Estimated by a model fitted to DFT

crystal; space group; case; method; result
HfO2; Pca21; W on Hf's site next to interstitial O; ML-predicted HSE06 hybrid DFT; binding energy (positive if they attract) (W_Hf(-1) + O_i(-2) → W_Hf–O_i(-3)) 0.04 eV
θ-aluminum(III) oxide; -; gallium–strontium defect pair (Ga_Al–Sr_Al); estimated HSE06 hybrid DFT; binding energy (positive if they attract) (Fermi level at the conduction band's bottom) 0 eV
tetragonal hafnium(IV) silicate; I4₁/amd; aluminum–vacancy defect pair (Al_Si–V_Hf); ML-predicted HSE06 hybrid DFT; binding energy (positive if they attract) (Al_Si(-1) + v_Hf(-3) → Al_Si–v_Hf(-4)) -0.42 eV
zinc-blende SiGe; F-43m; Ag on Ge's site next to a vacancy of Si, an ordered alloy; ML-HSE06 hybrid DFT; binding energy (positive if they attract) (Ag_Ge(0) + v_Si(0) → Ag_Ge–v_Si(0)) 1.93 eV
β-trisilicon tetranitride; -; lithium–phosphorus defect pair (Li_Si–P_Si); ML-estimated HSE06 hybrid DFT; binding energy (positive if they attract) (Fermi level at the valence band's top) 0.58 eV
magnesium monoxide; -; copper–nitrogen defect pair (Cu_Mg–N_O); ML-estimated HSE06 hybrid DFT; binding energy (positive if they attract) (between neutral defects) 0.74 eV
zinc-blende GaAs; F-43m; Cu on Ga's site next to interstitial F; ML-predicted HSE06 hybrid DFT; binding energy (positive if they attract) (between neutral defects) 0.73 eV
beta-gallium sesquioxide; -; sodium–tin defect pair (Na_Ga–Sn_Ga); surrogate HSE06 hybrid DFT; binding energy (positive if they attract) (between neutral defects) 3.57 eV
4H-carborundum; P6₃mc; sodium–titanium defect pair (Na_C–Ti_Si); surrogate HSE06 hybrid DFT; binding energy (positive if they attract) (Na_C(+3) + Ti_Si(0) → Na_C–Ti_Si(+3)) 0.98 eV
gallium mononitride; -; arsenic–magnesium defect pair (As_Ga–Mg_Ga); estimated HSE06 hybrid DFT; binding energy (positive if they attract) (As_Ga(0) + Mg_Ga(-1) → As_Ga–Mg_Ga(-1)) 0.19 eV
monoclinic ordered Hf₀.₅Zr₀.₅O₂; Pc; carbon–tantalum defect pair (C_Zr–Ta_Zr), atomically ordered alloy; ML-HSE06 hybrid DFT; binding energy (positive if they attract) (between neutral defects) 0.73 eV
bixbyite diindium trioxide; -; sulfur–titanium defect pair (S_O–Ti_In); estimated HSE06 hybrid DFT; binding energy (positive if they attract) (S_O(0) + Ti_In(+1) → S_O–Ti_In(+1)) 0.05 eV
elemental silicon; -; oxygen–lithium defect pair (O_Si–Liᵢ); ML-HSE06 hybrid DFT; binding energy (positive if they attract) (between neutral defects) 1.4 eV
monoclinic zirconium(IV) oxide; P2₁/c; iron–cobalt defect pair (Fe_Zr–Coᵢ); ML-estimated HSE06 hybrid DFT; binding energy (positive if they attract) (Fe_Zr(+1) + Co_i(+3) → Fe_Zr–Co_i(+4)) -0.27 eV
aluminium nitride; -; carbon–chromium defect pair (Cᵢ–Crᵢ); ML-HSE06 hybrid DFT; binding energy (positive if they attract) (C_i(-2) + Cr_i(+1) → C_i–Cr_i(-1)) 2.76 eV
zinc-blende GaSb; F-43m; Re on Ga's site next to interstitial C; estimated HSE06 hybrid DFT; binding energy (positive if they attract) (Fermi level at the conduction band's bottom) 0.78 eV
alpha-quartz silicon(IV) oxide; P3₂21; iron–hydrogen defect pair (Fe_Si–Hᵢ); ML-predicted HSE06 hybrid DFT; binding energy (positive if they attract) (Fe_Si(-1) + H_i(+1) → Fe_Si–H_i(0)) 1.74 eV
zinc monoxide; -; aluminum–carbon defect pair (Al_Zn–C_O); ML-HSE06 hybrid DFT; binding energy (positive if they attract) (Al_Zn(+1) + C_O(-1) → Al_Zn–C_O(0)) 0.72 eV
cubic boron monoarsenide; F-43m; fluorine–oxygen defect pair (F_As–O_As); ML-estimated HSE06 hybrid DFT; binding energy (positive if they attract) (F_As(+1) + O_As(0) → F_As–O_As(+1)) 1.27 eV
molybdenite (moly disulfide); P6₃/mmc; carbon–copper defect pair (C_S–Cu_Mo); ML-HSE06 hybrid DFT; binding energy (positive if they attract) (between neutral defects) 1.11 eV
rhombohedral lanthanum aluminium oxide; R-3c; fluorine–tungsten defect pair (F_O–W_Al); estimated HSE06 hybrid DFT; binding energy (positive if they attract) (Fermi level at mid-gap) -0.45 eV
cubic Y2O3; Ia-3; Al on Y's site next to interstitial Fe; surrogate HSE06 hybrid DFT; binding energy (positive if they attract) (between neutral defects) 0.62 eV
cassiterite (tin(IV) oxide); -; calcium–silicon defect pair (Ca_Sn–Si_O); surrogate HSE06 hybrid DFT; binding energy (positive if they attract) (Ca_Sn(-2) + Si_O(+6) → Ca_Sn–Si_O(+4)) 5.31 eV
diamond-cubic Ge; Fd-3m; I on Ge's site next to S on Ge's site; ML-HSE06 hybrid DFT; binding energy (positive if they attract) (between neutral defects) 2.05 eV